a-Hf0.6La0.4O1.54N0.17/4H-SiC gate stack by ML-r²SCAN with hybrid band edges (remark: a learned potential made the glass; this method failed a lab check) → CBM of Hf0.6La0.4O1.54N0.17 relative to 4H-SiC 0.48 eV
Bi3N2Sr9 [P-3m1] by ML-r²SCAN+rVV10 → unscreened plasma frequency 2.17 eV
Cr2O8RbRh [P-3m1] by ML-hybrid DFT (HSE06) → estimated bandgap 2.38 eV
LaAmPo6 [Amm2] by ML-hybrid DFT (HSE06) → estimated bandgap 0.00 eV
a-SiO2/a-HfO2 interface with Ce–Sr oxide interlayer (cation ratio 50:50) by ML-DFT (r2SCAN) (remark: a learned potential made the glass; this method failed a lab check; the HfO2 is largely crystalline) → gate threshold voltage shift -0.732 V
PbTiO3/LaAlxLu1−xO3 (x = 0.5) heterojunction grown on Sr0.5Pb0.5TiO3(001) by an ML model of a dielectric-dependent hybrid+SOC (remark: this method failed a lab check) → CBM of LaAl0.5Lu0.5O3 relative to PbTiO3 3.34 eV
Cu(001) on NaF(110) (rock salt structure) by ML-r²SCAN+rVV10 with HSE06 band edges → E_c − E_F at the interface 3.41 eV
calcium carbonate(101) slab [Pnma] by ML-DFT (r2SCAN) → ionisation energy 5.94 eV
BaGa3Al [I4mm], neutral Al vacancy, Al-rich by ML-DFT (r2SCAN) → E_f 1.24 eV
BaMoO3(111) [Pm-3m]/HfO2(11-1) [P2_1/c] interface by ML-r²SCAN+rVV10 with HSE06 band edges (remark: this method failed a lab check) → E_c − E_F at the interface 1.49 eV
As2Ba3HgNa2Se2 [P-3m1], neutral Se monovacancy, selenium chemical potential at its upper limit by ML-DFT (r2SCAN) → E_f 4.79 eV
PbPtZr6 [R32] by ML-DFT (r2SCAN) → estimated bandgap 0.00 eV